At the ML model of the study of a defect (r2SCAN, against HSE06's band edges) level, Bi_Te in tetragonal Gd2O2Te [I4/mmm, No. 139] (remark: further charges may be stable) shows a defect's formation energy in mid-gap, under the growth that favours it of 0.67 eV.

At the ML-r2SCAN+rVV10 with HSE06 band edges level, F_Te in trigonal HgTe [P3221, No. 154] (in the growth environment that most promotes this defect) (remark: further charges may be stable) shows a formation energy with Fermi level in mid gap of 0.99 eV.

According to an ML model of the study of a defect (r2SCAN+rVV10, against HSE06's band edges), Mg_Sc in monoclinic Sc2GeTe4 [C2/m, No. 12] (remark: further charges may be stable) has a defect's formation energy in mid-gap, under the growth that favours it of -0.03 eV.

At the ML-r2SCAN+rVV10 with HSE06 band edges level, O_As in tetragonal AgGa2AsSe2 [I-4m2, No. 119] (in the growth environment that most promotes this defect) (remark: further charges may be stable) shows a formation energy with Fermi level in mid gap of 2.15 eV.